| formula | space group | system | method | remark | result |
|---|---|---|---|---|---|
| RbMgAl2BiPbO7 | #2 | - | ML-DFT-r2SCAN | - | ΔHf -2.37 eV atom⁻¹ |
| Hf4Ni4Ga2SbAs | #82 | - | ML-DFT-r2SCAN | - | ΔHf -0.74 eV atom⁻¹ |
| beryllium zinc telluride BeZnTe2 | #115 | T = 300 K | ML-r2SCAN+rVV10 | - | monoisotopic lattice thermal conductivity 24.9 W/m·K |
| K2Ba7Ge3Pt2Rh3 (11-2) surface | #5 | - | ML-r2SCAN+rVV10 | - | workfunction 2.32 eV |
| amorphous Zn44Al28Sn28 oxide | - | - | ML-DFT-r2SCAN | a learned potential made the glass | static dielectric constant 12.5 |
| amorphous Ca44Hf32Ti24 oxide | - | - | ML-r2SCAN with HSE06's shift | a learned potential made the glass; this method failed a lab check | estimated Tauc band gap 4.64 eV |
| amorphous Al0.48Si0.41Ta0.11O1.459N0.237 | - | - | ML-DFT-r2SCAN | a learned potential made the glass | estimated band gap including tail states 3.28 eV |
| Sc7Sb3N2 (120) surface | #65 | - | an ML model of the study of adsorption in HSE06 (starting from r2SCAN's structures) | - | ΔE_Cl* (HSE06) -2.94 eV |
| Mg2SiS2O6F8 | #12 | - | ML-r2SCAN+rVV10 | - | ΔHf -2.69 eV atom⁻¹ |
| ErIn2Ge2AsO10 | #143 | - | ML-DFT-r2SCAN | - | αV/3 at 300 K 5.1 ×10⁻⁶ K⁻¹ |
| NaLaZnTe2S | #2 | T = 300 K | ML-r2SCAN+rVV10 | - | monoisotopic lattice thermal conductivity 0.98 W/m·K |
| HfTcFeAs | F-43m | - | ML-DFT-HSE06 | - | estimated band gap Eg 0.96 eV |
| RbNp(PO4)2 | #164 | - | ML-r2SCAN+U | - | ΔHf -2.73 eV atom⁻¹ |
| Sb12SiO20 | I23 | (100) surface, from the bulk band edges | ML-DFT-r2SCAN | - | ionisation energy 5.62 eV |
| amorphous 43ZrO2·30TiO2·27SrO | - | - | ML-r2SCAN+rVV10 | a learned potential made the glass | elastic modulus (E) 98 GPa |
| 2L-TaTcTe4 | - | - | ML-r2SCAN+rVV10 | this method failed a lab check | W_sep 0.346 J/m² |
| La3FeIn intermetallic | #221 | (110) face | ML-DFT-r2SCAN | - | workfunction 2.65 eV |
| 2L-Mn3S4 | - | - | ML-r2SCAN+rVV10 | this method failed a lab check | W_sep 0.434 J/m² |
| amorphous 43.9Nb2O5·31.6B2O3·24.6ZrO2 | - | - | ML-r2SCAN+rVV10 | a learned potential made the glass | elastic modulus (E) 66 GPa |
| TaSn2/Si(110) interface, with Zn segregated at the interface | - | - | ML-DFT-r2SCAN | - | specific interfacial energy 0.93 J/m² |
| Fm-3m Yb(100) on top of F-43m GaAs(111)B | - | - | ML-r2SCAN+rVV10 | this method failed a lab check | ideal work of separation 2.66 J/m² |
| NbC(100)/ML PdSe2 | - | - | ML-r2SCAN+rVV10 with HSE06 band edges | this method failed a lab check | φBn 0.72 eV |
| Li2GeBi | #216 | - | ML-DFT-r2SCAN | - | bulk elastic modulus 37.3 GPa |
| crystalline TaW/a-Al2O3 | - | - | ML-DFT-r2SCAN | a learned potential made the glass | work of separation W_sep without relaxation 3.03 J/m² |